compound	symmetry	system	functional	remark	result
Te8Pd3PtSe24	P1	-	ML-r2SCAN+rVV10	without LO-TO splitting	maximum zone-center phonon frequency (no LO-TO splitting) 262 cm⁻¹
YAgTe2	P-421m	Zr_Y	ML-HSE06	further charges may be stable	ε(0/+1) − E_v 0.73 eV
CaLa2Th3Ag6Pd12	Immm	-	ML-r²SCAN	-	E_form -0.64 eV atom⁻¹
C10H8CaCuO11	C2/c	interstitial H, in the growth that favours it most	ML-r2SCAN with HSE06 band edges	further charges may be stable	defect formation energy at mid-gap 1.07 eV